Sr2SeF2 (P-6m2), at 300 K by ML-DFT (r2SCAN) => isotopically pure lattice thermal conductivity 4.4 W/(m K)
orthorhombic K2Co(CN)4 (#74), H_i by ML-r2SCAN with HSE06 band edges (remark: further charges may be stable) => (0/+) level relative to the valence band maximum 1.86 eV